Estimated by a model fitted to DFT

[ML-estimated HSE06] monoclinic HfO2, Mo_Hf-Li_i complex (remark: shallow levels aren't counted): ε(+2/+1) − E_V = 3.01 eV
[ML-r2SCAN] SiC (space group P63mc), vacancy-mediated Cr diffusion, 4H, on Si's site, paired with a vacancy of Si, charge -2: energy barrier for diffusion (excluding formation) = 3.75 eV